tetragonal Al2 Sc3 Zn1 (P4/mmm, No. 123), neutral zinc vacancy (V_Zn), Zn-rich | ML-r2SCAN meta-GGA | defect formation enthalpy ΔH_f: 1.6 eV
CaLaPO6 (Cmcm), neutral La vacancy, La-rich | ML-r2SCAN meta-GGA | defect formation enthalpy ΔH_f: 15.0 eV
tetragonal As1 Ba2 Ni1 O3 Sc1 (P4/nmm, No. 129), neutral oxygen vacancy (V_O), O-rich | ML-r2SCAN meta-GGA | defect formation enthalpy ΔH_f: 5.9 eV
tetragonal Ag1 Ga2 Li1 S4 (I-4, No. 82), neutral gallium vacancy (V_Ga), Ga-rich | ML-r2SCAN meta-GGA | defect formation enthalpy ΔH_f: 4.9 eV
triclinic C18H28N2Si2 (P-1, No. 2), neutral nitrogen vacancy (V_N), N-rich | ML-r2SCAN+rVV10 | defect formation enthalpy ΔH_f: 2.2 eV
monoclinic C3 Ge1 (P21/m, No. 11), neutral carbon vacancy (V_C), C-rich | ML-r2SCAN+rVV10 | defect formation enthalpy ΔH_f: 2.3 eV
HfMoC2 (P63/mmc), neutral Mo vacancy, Mo-rich | ML-r2SCAN meta-GGA | defect formation enthalpy ΔH_f: 4.2 eV
HfRe3C6 (P63/mcm), neutral C vacancy, C-rich | ML-r2SCAN meta-GGA | defect formation enthalpy ΔH_f: 0.3 eV
tetragonal Pt8 Te1 Zn2 (P4/mmm, No. 123), neutral zinc vacancy (V_Zn), Zn-rich | ML-r2SCAN meta-GGA | defect formation enthalpy ΔH_f: 2.2 eV
tetragonal C1 Cu3 (P42/mmc, No. 131), neutral copper vacancy (V_Cu), Cu-rich | ML-r2SCAN meta-GGA | defect formation enthalpy ΔH_f: 0.8 eV
monoclinic Mo1 O6 Sc2 (P2/c, No. 13), neutral oxygen vacancy (V_O), O-rich | ML-r2SCAN+U | defect formation enthalpy ΔH_f: 4.1 eV
orthorhombic Al1 Ga1 Mg1 O4 (Imma, No. 74), neutral oxygen vacancy (V_O), O-rich | ML-r2SCAN meta-GGA | defect formation enthalpy ΔH_f: 6.0 eV
tetragonal Ni4 Sr1 Zn8 (I4/mmm, No. 139), neutral nickel vacancy (V_Ni), Ni-rich | ML-r2SCAN meta-GGA | defect formation enthalpy ΔH_f: 1.1 eV
FrHIF7 (P-1), neutral Fr vacancy, Fr-rich | ML-r2SCAN meta-GGA | defect formation enthalpy ΔH_f: 7.3 eV
hexagonal Al1 Ca2 Co2 Si3 Ta1 (P63/mmc, No. 194), neutral silicon vacancy (V_Si), Si-rich | ML-r2SCAN meta-GGA | defect formation enthalpy ΔH_f: 3.0 eV
tetragonal Se3 Ta10 Te1 (P4mm, No. 99), neutral tellurium vacancy (V_Te), Te-rich | ML-r2SCAN+rVV10 | defect formation enthalpy ΔH_f: 2.4 eV
monoclinic Au5 Cu2 (C2/c, No. 15), neutral gold vacancy (V_Au), Au-rich | ML-r2SCAN meta-GGA | defect formation enthalpy ΔH_f: 0.6 eV
Ta4Au4C3 (R-3m), neutral Ta vacancy, Ta-rich | ML-DFT (PBEsol) | defect formation enthalpy ΔH_f: 3.4 eV
tetragonal P2 Si3 Zn1 (I-4m2, No. 119), neutral phosphorus vacancy (V_P), P-rich | ML-r2SCAN meta-GGA | defect formation enthalpy ΔH_f: 3.4 eV
La5Th3Ge6 (Amm2), neutral Ge vacancy, Ge-rich | ML-r2SCAN meta-GGA | defect formation enthalpy ΔH_f: 2.6 eV
trigonal Ga1 Se4 Si1 Y2 (P-3m1, No. 164), neutral selenium vacancy (V_Se), Se-rich | ML-HSE06 hybrid DFT | defect formation enthalpy ΔH_f: 3.6 eV
monoclinic Cd1 S2 Zn1 (P21/m, No. 11), neutral zinc vacancy (V_Zn), Zn-rich | ML-r2SCAN meta-GGA | defect formation enthalpy ΔH_f: 4.1 eV
orthorhombic As1 P1 Si1 Zn1 (I212121, No. 24), neutral zinc vacancy (V_Zn), Zn-rich | ML-r2SCAN meta-GGA | defect formation enthalpy ΔH_f: 3.0 eV
Ti5Zr4Mn (P4/mmm), neutral Ti vacancy, Ti-rich | ML-r2SCAN meta-GGA | defect formation enthalpy ΔH_f: 1.7 eV
trigonal Ba6 Mg2 Sb2 Te5 (P-3m1, No. 164), neutral tellurium vacancy (V_Te), Te-rich | ML-r2SCAN+rVV10 | defect formation enthalpy ΔH_f: 4.5 eV
La2ScIn (P4/mmm), neutral La vacancy, La-rich | ML-r2SCAN meta-GGA | defect formation enthalpy ΔH_f: 1.4 eV
cubic dimagnesium silicide (Fm-3m, No. 225), neutral silicon vacancy (V_Si), Si-rich | ML-r2SCAN meta-GGA | defect formation enthalpy ΔH_f: 2.8 eV
cubic Cu3 Ga2 Ni6 (Im-3m, No. 229), neutral nickel vacancy (V_Ni), Ni-rich | ML-r2SCAN meta-GGA | defect formation enthalpy ΔH_f: 1.1 eV
tetragonal Al5 Mn1 Sn1 (P4/mmm, No. 123), neutral manganese vacancy (V_Mn), Mn-rich | ML-r2SCAN meta-GGA | defect formation enthalpy ΔH_f: 1.6 eV
monoclinic Au2 O1 Te3 (Cc, No. 9), neutral gold vacancy (V_Au), Au-rich | ML-r2SCAN+rVV10 | defect formation enthalpy ΔH_f: 0.6 eV
orthorhombic As5 Li2 N3 P2 (C2221, No. 20), neutral nitrogen vacancy (V_N), N-rich | ML-r2SCAN meta-GGA | defect formation enthalpy ΔH_f: 2.9 eV
monoclinic Ag2 Ge1 S1 Se2 (Cc, No. 9), neutral silver vacancy (V_Ag), Ag-rich | ML-r2SCAN meta-GGA | defect formation enthalpy ΔH_f: 0.5 eV